Compound & Method & Remark & Work of separation [J m-2] \\
\hline
hexagonal perovskite Ba5Nb4O15 (0001)/rock-salt PaN (100) junction & ML-r2SCAN+rVV10 & this method failed a lab check & 1.56 \\
tetragonal Mo5Si3 (110)/emplectite BiCuS2 (100) junction & ML-r2SCAN+rVV10 & this method failed a lab check & 2.33 \\
P-3m1 ThCu2P2(0001) on R-3m TlErS2(0001) & ML-r2SCAN+rVV10 & this method failed a lab check & 0.39 \\
trigonal SiO2 (10-11)/cubic BeSe (100) junction & ML-r2SCAN+rVV10 & this method failed a lab check & 2.18 \\
Ccce AuSn4(010) on Fm-3m CaO(100), fit 2 & ML-r2SCAN+rVV10 & this method failed a lab check & 0.61 \\
cubic CuCl (100)/rhombohedral Cs2O (10-14) junction & ML-r2SCAN+rVV10 & this method failed a lab check & 0.88 \\
monoclinic BiSe2 (100)/hexagonal SrCuAs (10-12) junction & ML-r2SCAN+rVV10 & this method failed a lab check & 1.35 \\
Fm-3m ScN(100) on Cmcm ZrSi2(010) & ML-r2SCAN+rVV10 & this method failed a lab check & 2.00 \\
tetragonal BaNb7O9 (001)/orthorhombic NiSi (001) junction & ML-r2SCAN+rVV10 & this method failed a lab check & 1.54 \\
R-3m Sb(0001) on Fm-3m MnS(100) & ML-r2SCAN+rVV10 & this method failed a lab check & 0.42 \\
Fm-3m Al(111) on Cmc21 Si2N2O(010) & ML-r2SCAN+rVV10 & this method failed a lab check & 1.83 \\
hexagonal CaAgP (10-10)/hexagonal AlN (11-20) junction & ML-r2SCAN+rVV10 & this method failed a lab check & 1.46 \\